ML-r²SCAN predicts that K3GaBi2 (Ibam) has a hole polaron stabilization energy of 18.2 meV.
ML-r²SCAN predicts that Sr4MgO5 (#87) has a hole polaron stabilization energy of 310 meV.
ML-r²SCAN predicts that Si3P4 (#215) has a hole polaron stabilization energy of 7.0 meV.
ML-r2SCAN+rVV10 and r2SCAN gives Mg3Cr3FeS9 (#163) a hole polaron stabilization energy of 46 meV.
ML-r²SCAN predicts that Sc2CdSiP4 (I-4) has a hole polaron stabilization energy of 23.5 meV.
ML-r²SCAN predicts that Gd2O2(CN2) (#25) has a hole polaron stabilization energy of 294 meV.
ML-r²SCAN predicts that BaMgSnO4 (#74) has a hole polaron stabilization energy of 275 meV.
ML-r2SCAN+rVV10 and r2SCAN predicts that Sr2HfSe3Te (#71) has a hole polaron stabilization energy of 43 meV.
ML-r²SCAN predicts that CaAu2O2 (#141) has a hole polaron stabilization energy of 46 meV.
ML-r2SCAN+rVV10 and r2SCAN predicts that Sr3As2 (#63) has a hole polaron stabilization energy of 34 meV.
ML-r²SCAN gives Pb2SO5 (#15) a hole polaron stabilization energy of 211 meV.
ML-r2SCAN+rVV10 and r2SCAN gives Y4Cd2Ag3AsSe5S3 (#4) a hole polaron stabilization energy of 32 meV.
ML-r²SCAN predicts that Ga4SnO8 (#12) has a hole polaron stabilization energy of 400 meV.
ML-r²SCAN predicts that Sr8ZnHg3P8 (#139) has a hole polaron stabilization energy of 31 meV.
ML-r²SCAN predicts that Sr2MnO4 (#55) has a hole polaron stabilization energy of 226 meV.
ML-r²SCAN predicts that Se2O5 (#4) has a hole polaron stabilization energy of 304 meV.